# Learned estimates of DFT results for materials that may not exist

According to ML-r2SCAN meta-GGA, AgBa3(CO3)4 (C2, No. 5) has a CBM effective mass of 5.8 m₀.

According to ML-r2SCAN meta-GGA, LaHo2Sc3Pb2O13 (C2/m, No. 12) has an isotopically pure average lattice thermal conductivity at room temperature (r2SCAN, BTE) of 2.77 W m⁻¹ K⁻¹.

According to ML-r2SCAN meta-GGA, La3AgGeS7 (P63, No. 173) (temperature: 300) has an isotopically pure average lattice thermal conductivity at room temperature (r2SCAN, BTE) of 2.19 W m⁻¹ K⁻¹.

At the ML-HSE06 hybrid DFT level, the (2-1-13) surface plane of ZnMn2TeO6 (R3, No. 146) (from the bulk band edges) shows an E_vac − E_VBM of 6.66 eV.

According to ML-HSE06 with spin–orbit coupling, the interface of Al0.6875Ga0.3125N with Mg0.375Cd0.125Zn0.5O, (0001) orientation, at the in-plane lattice constant of ZnO (remark: this method failed a lab check) has a conduction band discontinuity ΔE_c (positive if higher in the second layer) of -0.97 eV.

At the ML-r2SCAN on a learned potential's paths level, Al diffusing interstitially in Y5Al3C4 (P4/mbm, No. 127) (path: the easiest) shows an activation barrier for hopping of 0.80 eV.

According to ML-r2SCAN+rVV10 with HSE06 band edges, Fm-3m PbSe(100) covered by Fm-3m InTe(100) (remark: this method failed a lab check) has a φ_Bn of -0.02 eV.

According to ML-DFT (PBEsol), Fe7Ge (Im-3m) has a resistivity ρ at 300 K of 21.3 μΩ cm.

According to ML-r2SCAN meta-GGA, the (130) surface plane of V3CuB3 (Cmcm, No. 63) has a γ_surf of 3.04 J/m2.

According to ML-r2SCAN+rVV10, a neutral missing Se atom in Sr2GeSe4 (P21/m, No. 11) (Se-rich regime) has a defect formation energy of 1.47 eV.

According to ML-r2SCAN+U, Sr3Y9Al18CrGeO48 (P1, No. 1) has an estimated VBM–CBM gap of 0.89 eV.

According to ML-r2SCAN+rVV10, double-layer NiTe (remark: this method failed a lab check) has a reversible work of separation per unit interface area of 0.607 J/m2.

At the ML-r2SCAN meta-GGA level, titanium-gallium-hydrogen glass (50 at.% Ti, 38 at.% Ga and 12 at.% H, density 2.323 g/cm³) (remark: a learned potential made the glass) shows a total dielectric constant (electronic + ionic) of 16.6.

At the ML-r2SCAN meta-GGA level, Ba3Mg7Al4 (C2/m, No. 12) shows an estimated VBM–CBM gap of 0.00 eV.

According to ML-r2SCAN meta-GGA, (Sc,Mo)O_x-inserted amorphous SiO2/HfO2 (inserted cations: 75% Sc, 25% Mo) (remark: a learned potential made the glass; this method failed a lab check; the HfO2 is largely crystalline) has a gate threshold voltage shift of -0.146 V.

At the ML-r2SCAN+U and HSE06 level, Mg2InWO6 (P1) shows a high-frequency relative permittivity of 4.27.